{"compound": "lutetium tantalate", "space_group": "#13", "system": "Taᵢ defect", "method": "ML-r²SCAN with HSE06 band edges", "remark": "further charges may be stable", "(0/-) CTL above the VBM [eV]": 4.69}
{"compound": "Al2 Ba1 O7 Sb2", "space_group": "#155", "system": "N_O defect", "method": "ML-DD-RSH-CAM", "remark": "further charges may be stable", "(0/-) CTL above the VBM [eV]": 3.08}
{"compound": "ZrO2", "space_group": "P21/c", "system": "Al on Zr's site", "method": "ML-r²SCAN with HSE06 band edges", "remark": "further charges may be stable", "(0/-) CTL above the VBM [eV]": 1.04}
{"compound": "Mg2SnSiP4", "space_group": "I-4", "system": "Zr on Mg's site", "method": "ML-r²SCAN with HSE06 band edges", "remark": "further charges may be stable", "(0/-) CTL above the VBM [eV]": 2.26}
{"compound": "orthorhombic zinc tantalate", "system": "N_O defect", "method": "ML-DFT-HSE06", "remark": "further charges may be stable", "(0/-) CTL above the VBM [eV]": 1.69}
{"compound": "BaGa2O4", "space_group": "P-3m1", "system": "interstitial O", "method": "ML-DFT-HSE06", "remark": "further charges may be stable", "(0/-) CTL above the VBM [eV]": 2.33}
{"compound": "Al6 Ba4 O13", "space_group": "#217", "system": "N_O defect", "method": "ML-r²SCAN with HSE06 band edges", "remark": "further charges may be stable", "(0/-) CTL above the VBM [eV]": 2.85}
{"compound": "Ga1 Lu7 O12", "space_group": "#15", "system": "Mg_Lu defect", "method": "ML-DFT-HSE06", "remark": "further charges may be stable", "(0/-) CTL above the VBM [eV]": 0.75}
{"compound": "Br1 Mo1 O4 Pr1", "space_group": "#2", "system": "Oᵢ defect", "method": "ML-r²SCAN with HSE06 band edges", "remark": "further charges may be stable; 4f levels left out", "(0/-) CTL above the VBM [eV]": 1.55}
{"compound": "ErYAl2O6", "space_group": "Pmc21", "system": "interstitial O", "method": "ML-r²SCAN with HSE06 band edges", "remark": "further charges may be stable; 4f levels left out", "(0/-) CTL above the VBM [eV]": 3.65}
{"compound": "Dy1 Na1 Se2", "space_group": "#166", "system": "As_Se defect", "method": "ML-DFT-HSE06", "remark": "further charges may be stable; 4f levels left out", "(0/-) CTL above the VBM [eV]": 0.90}
{"compound": "C1 N1", "space_group": "#139", "system": "Mg_C defect", "method": "ML-DFT-r2SCAN", "remark": "further charges may be stable", "(0/-) CTL above the VBM [eV]": 2.06}
{"compound": "tin dioxide", "space_group": "#136", "system": "Br_O defect", "method": "ML-PBE0", "remark": "further charges may be stable", "(0/-) CTL above the VBM [eV]": 3.76}
{"compound": "Al1 Co2 Ga1 S2 Se2", "space_group": "#5", "system": "V_S defect", "method": "ML-DD-RSH-CAM", "remark": "further charges may be stable", "(0/-) CTL above the VBM [eV]": 1.89}
{"compound": "Ag1 Al1 S4 Zn2", "space_group": "#121", "system": "Li_Zn defect", "method": "ML-DFT-HSE06", "remark": "further charges may be stable", "(0/-) CTL above the VBM [eV]": 0.28}
{"compound": "FeS2", "space_group": "P63/mmc", "system": "S on Fe's site", "method": "ML-DD-RSH-CAM", "remark": "further charges may be stable", "(0/-) CTL above the VBM [eV]": 1.36}
{"compound": "S2 Sc2 Se1", "space_group": "#71", "system": "F_S defect", "method": "ML-r²SCAN with HSE06 band edges", "remark": "further charges may be stable", "(0/-) CTL above the VBM [eV]": 2.26}
{"compound": "Ba2 N2 Zn1", "space_group": "#72", "system": "K_Ba defect", "method": "ML-DFT-HSE06", "remark": "further charges may be stable", "(0/-) CTL above the VBM [eV]": 0.10}
{"compound": "lutetium oxyfluoride", "space_group": "#62", "system": "C_O defect", "method": "ML-r²SCAN+rVV10 with HSE06 band edges", "remark": "further charges may be stable", "(0/-) CTL above the VBM [eV]": 3.51}
{"compound": "O8 Ti3 Zn2", "space_group": "#212", "system": "Fe_Ti defect", "method": "ML-r²SCAN with HSE06 band edges", "remark": "further charges may be stable", "(0/-) CTL above the VBM [eV]": 2.00}
{"compound": "Ag2AlBSe4", "space_group": "I-4", "system": "Ag vacancy", "method": "ML-r²SCAN with HSE06 band edges", "remark": "further charges may be stable", "(0/-) CTL above the VBM [eV]": 0.10}
{"compound": "zinc diphosphide", "space_group": "#14", "system": "Se_P defect", "method": "ML-r²SCAN with HSE06 band edges", "remark": "further charges may be stable", "(0/-) CTL above the VBM [eV]": 1.09}
{"compound": "barium titanate", "space_group": "#140", "system": "Tiᵢ defect", "method": "ML-r²SCAN with HSE06 band edges", "remark": "further charges may be stable", "(0/-) CTL above the VBM [eV]": 3.41}
{"compound": "Hf3TiO8", "space_group": "P-1", "system": "Nb on Ti's site", "method": "ML-DD-RSH-CAM", "remark": "further charges may be stable", "(0/-) CTL above the VBM [eV]": 4.99}